Surrogate-model predictions for known or invented materials (not calculations).

| formula | symmetry | functional | reflectivity at the dip wavelength [%] |
|---|---|---|---|
| LaY2ZrSe2S2 | R-3m | ML-r2SCAN+rVV10 | 16 |
| EuSc3Ni4Sn6Au2 | #160 | ML-DFT-r2SCAN | 46 |
| Sc$_4$Pd$_2$Cu | R$\bar{3}$m, No. 166 | ML-DFT-r2SCAN | 28 |
| Zr$_3$Co$_8$Pt | Pmc2$_1$, No. 26 | ML-DFT-r2SCAN | 54 |
| Ni$_2$FeS$_2$ | C2, No. 5 | ML-r2SCAN+rVV10 | 49 |
| CaMgAu | Imma, No. 74 | ML-DFT-r2SCAN | 61 |
| Ba$_2$RhAlSn$_4$ | Amm2, No. 38 | ML-DFT-r2SCAN | 43 |
| Fe$_2$MoAuN | P4/mmm, No. 123 | ML-DFT-r2SCAN | 48 |
| Ir$_4$Co$_2$Pd$_3$ | Amm2, No. 38 | ML-DFT-r2SCAN | 67 |
| Sc$_6$InZn | P4/mmm, No. 123 | ML-DFT-r2SCAN | 35 |
| MgCoSn$_4$ | I4/mcm, No. 140 | ML-DFT-r2SCAN | 60 |
| Mn3La2TiAs6 | C2/m | ML-DFT-r2SCAN | 40 |